Learned estimates of DFT results for materials that may not exist (not first-principles results):

Bi in Cu at 900 K
functional: ML-r²SCAN
grain-boundary segregation free energy ΔG_seg: -1.00 eV

La2Rh4Sb3S in Imma
functional: ML-r²SCAN
estimated bandgap energy: 0.00 eV

As4 Ba1 Rh6 in P-6m2, No. 187
functional: ML-r2SCAN+rVV10
estimated bandgap energy: 0.00 eV

ZrRh5In2 in I4/mmm
functional: ML-r²SCAN
bulk modulus K: 196 GPa

As2 O8 Zn1 Zr1 in Cmm2, No. 35
functional: ML-DD-r2SCANH with spin-orbit coupling
estimated bandgap energy: 4.58 eV

Au5 K1 in P6/mmm, No. 191
functional: ML-r²SCAN
room-temperature resistivity: 10.6 μΩ·cm

interface of Al0.9375Ga0.0625As with AlAs0.1875Sb0.8125, coherently strained to (001)-oriented In0.625Al0.375As
functional: ML-HSE06 with spin–orbit coupling
remark: this method failed a lab check
conduction band step from Al0.9375Ga0.0625As to AlAs0.1875Sb0.8125: 0.36 eV

LaB6/BeTe(001) Schottky contact
functional: ML-r2SCAN with HSE06 band edges
remark: this method failed a lab check
n-type SBH: 1.59 eV